Estimated by a model fitted to DFT

| Formula | Space group | Case | Method | Result |
|---|---|---|---|---|
| monoclinic HfO2 | P21/c | F-on-O substitution next to substitutional Re on the Hf site | ML-estimated HSE06 | binding energy for all-neutral constituents 1.01 eV |
| w-AlN | - | As-on-N substitution next to the C_Al substitutional defect | ML-estimated HSE06 | fixed-charge binding energy (q = -3) 2.45 eV |